Properties predicted by machine learning for possibly hypothetical materials (not first-principles results):

When AgS₈Y₅ in F4̄3m (at 300 K) is calculated with ML-r²SCAN+rVV10, the CV is 1.50 MJ/(m³ K).